Estimates for ideal, clean interfaces

TiSi2(001) (Fddd) on a La4Ti3O12(0001) substrate; ML-r²SCAN+rVV10 (remark: this method failed a lab check: work of separation); work of separation 1.1 J/m²
PdSb2(110) on a Mo(110) substrate; ML-r²SCAN+rVV10; work of separation 3.4 J/m²
MgPd(111) on a WC(10-11) substrate; ML-r²SCAN+rVV10; work of separation 3.3 J/m²
R-3m Sb2Te3(0001) on Fm-3m ZrO2(111); ML-r²SCAN+rVV10; work of separation 0.3 J/m²
Sb(0001) on a HoTe(100) substrate; ML-r²SCAN+rVV10; work of separation 0.6 J/m²
Fe3Si(111) on a Mo3Si(111) substrate; ML-r²SCAN+rVV10; work of separation 5.6 J/m²
Al(111)/olivine-type BeAl2O4(100) stack; ML-r²SCAN+rVV10 (remark: this method failed a lab check: a work of adhesion's change between two substrates); work of separation 1.4 J/m²
TaSi2(0001) on a hexagonal C(0001) substrate; ML-r²SCAN+rVV10; work of separation 0.4 J/m²
LaPd3(111) on a Nb2C(100) substrate; ML-r²SCAN+rVV10; work of separation 3.3 J/m²
PtSn(10-11) on a HfSiO4(100) substrate; ML-r²SCAN+rVV10 (remark: this method failed a lab check: work of separation); work of separation 0.8 J/m²
R-3c Ni3C(01-12) on I4/mmm WSi2(110); ML-r²SCAN+rVV10; work of separation 4.4 J/m²
TaN(11-20) (P-62m) on an AgGaS2(101) substrate; ML-r²SCAN+rVV10 (remark: this method failed a lab check: work of separation); work of separation 0.7 J/m²
ZnTiO3(10-14) on a Sr2SnS4(010) substrate; ML-r²SCAN+rVV10; work of separation 0.9 J/m²
RbErS2(10-11) on a Ge(100) substrate; ML-r²SCAN+rVV10; work of separation 0.8 J/m²
LaZn(110) on a NbIr(110) substrate; ML-r²SCAN+rVV10; work of separation 3.2 J/m²
YAg(110) on a GaGeTe(0001) substrate; ML-r²SCAN+rVV10 (remark: this method failed a lab check: work of separation); work of separation 0.9 J/m²